ML estimates for materials that may not exist.

| crystal | symmetry | case | method | off-diagonal contribution to lattice thermal conductivity in percent |
|---|---|---|---|---|
| Ag$_{2}$ZrTe$_{2}$Se | C2/m | temp. 300 K | ML-r²SCAN | 12.6 |
| Mg$_{4}$In$_{2}$O$_{9}$ | P$\bar{3}$c1 | temp. 300 K | ML-r²SCAN | 7.0 |
| NiTiF$_{6}$ | P$\bar{1}$ | temp. 300 K | ML-r²SCAN+U | 7.5 |
| Ca2IrZrO6 | P2_1/c, No. 14 | 300 K | ML-r²SCAN | 7.9 |
| SrAl$_{4}$ZnO$_{8}$ | P2$_{1}$/c | temp. 300 K | ML-r²SCAN | 30.1 |
| YFeInSe$_{3}$ | P2$_{1}$/m | temp. 300 K | ML-r²SCAN+rVV10 | 23.1 |
| Ba$_{2}$FeTaO$_{6}$ | P2$_{1}$/c | temp. 300 K | ML-r²SCAN+U | 12.6 |
| TlPdRhF6 | P312 | at 300 K | ML-r²SCAN | 14.7 |
| Th$_{8}$Se$_{7}$SO$_{8}$ | P312 | temp. 300 K | ML-r²SCAN | 7.8 |
| U$_{2}$SnS$_{5}$ | Pnma | temp. 300 K | ML-r²SCAN | 15.6 |
| In15DyO24 | C2 | at 300 K | ML-r²SCAN | 8.0 |
| half-Heusler ZrCoAs | - | temp. 300 K | ML-r²SCAN+rVV10 | 0.2 |
| BaSO3 | P21/c | at 300 K | ML-r²SCAN | 12.9 |
| ReNH$_{4}$ | I4 | temp. 300 K | ML-r²SCAN+rVV10 | 2.1 |
| K$_{2}$Au$_{2}$TiTe$_{4}$ | P4$_{2}$/mcm | temp. 300 K | ML-r²SCAN+rVV10 | 21.6 |
| KLuO$_{2}$ | R$\bar{3}$m | temp. 300 K | ML-r²SCAN | 1.2 |
| PbZnBiF$_{6}$ | P4$_{2}$nm | temp. 300 K | ML-r²SCAN | 40.1 |
| Mg$_{2}$Ba(BO$_{3}$)$_{2}$ | P$\bar{1}$ | temp. 300 K | ML-r²SCAN | 26.4 |
| K$_{4}$Li$_{3}$AgSe$_{3}$S | Pnma | temp. 300 K | ML-r²SCAN+rVV10 | 24.4 |
| Mg$_{2}$CrSbO$_{6}$ | P6$_{3}$/mmc | temp. 300 K | ML-r²SCAN+U | 2.2 |
| RbTiO(NO$_{3}$)$_{3}$ | P2$_{1}$/c | temp. 300 K | ML-r²SCAN | 44.7 |
| Cd$_{2}$SnSiP$_{4}$ | I$\bar{4}$ | temp. 300 K | ML-r²SCAN | 0.3 |
| YO$_{2}$ | P$\bar{1}$ | temp. 300 K | ML-r²SCAN | 5.4 |
| Cs$_{2}$RbLa$_{3}$S$_{4}$O$_{2}$ | R$\bar{3}$m | temp. 300 K | ML-r²SCAN | 7.5 |